Properties predicted by machine learning (not first-principles results):

Formula, Theory, Remark, ΔE_f [eV per atom]
a-SiSbSe (atomic ratio Si:Sb:Se = 29:37:34), ML-r²SCAN+D3, a learned potential made the glass, -0.07
a-Al29.4Sr13.2O57.4, ML-r2SCAN meta-GGA, a learned potential made the glass, -3.18
amorphous Si78Ti22 oxide, ML-r2SCAN meta-GGA, a learned potential made the glass, -2.94
a-AsSbTeSe (atomic ratio As:Sb:Te:Se = 49:15:13:23), ML-r²SCAN+D3, a learned potential made the glass, 0.04